Machine-learning estimates, not calculations

crystal	functional	remark	result
Al(001) on Mo2N(101) (anti-anatase structure)	estimated r2SCAN+rVV10	this method has passed no lab check, and failed one on pairs that react	separation work 3.18 J/m²
Bi2Ir2O7 (111)/Ge (111) junction	estimated r2SCAN+rVV10	this method failed a lab check: work of separation	ideal work of separation (W_sep) 1.98 J/m²
LuRh2 (100)/NiAs (10-10) junction	estimated r2SCAN+rVV10	-	ideal work of separation (W_sep) 3.58 J/m²
ThNi2 (0001)/RuGe (100) junction	estimated r2SCAN+rVV10	this method failed a lab check: work of separation	ideal work of separation (W_sep) 3.64 J/m²
Ni3Sn4 (001)/Nb (110) junction	estimated r2SCAN+rVV10	-	ideal work of separation (W_sep) 3.22 J/m²
ScPt (110)/Al (100) junction	estimated r2SCAN+rVV10	-	ideal work of separation (W_sep) 2.89 J/m²
ScAl3 (110)/LiC (101) junction	estimated r2SCAN+rVV10	this method failed a lab check: work of separation	ideal work of separation (W_sep) 0.88 J/m²
B13C2 (0001)/Ba3MgNb2O9 (0001) junction	estimated r2SCAN+rVV10	this method failed a lab check: work of separation	ideal work of separation (W_sep) 3.4 J/m²
YCo5 (0001)/MgCu2 (111) junction	estimated r2SCAN+rVV10	-	ideal work of separation (W_sep) 3.95 J/m²
LaCd (100)/SrBi2Ta2O9 (100) junction	estimated r2SCAN+rVV10	this method failed a lab check: work of separation	ideal work of separation (W_sep) 3.61 J/m²
PtCoO2 (01-12)/YAg (110) junction	estimated r2SCAN+rVV10	-	ideal work of separation (W_sep) 3.33 J/m²
V5Si3 (110)/Sr2Nb2O7 (010) junction	estimated r2SCAN+rVV10	this method failed a lab check: work of separation	ideal work of separation (W_sep) 1.47 J/m²
Li2Te (111)/BaO (100) junction	estimated r2SCAN+rVV10	-	ideal work of separation (W_sep) 0.7 J/m²
FeSn (0001)/TlInS2 (0001) junction	estimated r2SCAN+rVV10	this method failed a lab check: work of separation	ideal work of separation (W_sep) 0.39 J/m²
Sb(0001) on Mo2N(101) (anti-anatase structure)	estimated r2SCAN+rVV10	this method has passed no lab check, and failed one on pairs that react	separation work 1.49 J/m²
NbAu2 (10-10)/NdSF (001) junction	estimated r2SCAN+rVV10	this method failed a lab check: work of separation	ideal work of separation (W_sep) 2.22 J/m²
BaCu2Se2 (100)/KNdS2 (0001) junction	estimated r2SCAN+rVV10	-	ideal work of separation (W_sep) 0.86 J/m²
Na (110) in contact with VN (110) (rock salt type)	estimated r2SCAN+rVV10	this method has passed no lab check, and failed one on pairs that react	separation work 1.51 J/m²
Al3Sc(111) on Ta-ended TaN(0001) (ε-TaN structure)	estimated r2SCAN+rVV10	this method has passed no lab check, and failed one on pairs that react	separation work 4.44 J/m²
ZrTe (10-10)/Cu (100) junction	estimated r2SCAN+rVV10	-	ideal work of separation (W_sep) 1.25 J/m²
Mg (10-10)/HfSe3 (001) junction	estimated r2SCAN+rVV10	this method failed a lab check: work of separation	ideal work of separation (W_sep) 0.99 J/m²
Y3Ge4 (001)/CaMoO4 (101) junction	estimated r2SCAN+rVV10	this method failed a lab check: work of separation	ideal work of separation (W_sep) 1.11 J/m²
Be (0001) in contact with MgCO3 (10−14) (calcite type)	estimated r2SCAN+rVV10	this method failed a lab check: a work of adhesion's change between two substrates	separation work 0.38 J/m²
Tl (0001) in contact with GaPO4 (01−12) (berlinite type)	estimated r2SCAN+rVV10	this method failed a lab check: a work of adhesion's change between two substrates	separation work 0.34 J/m²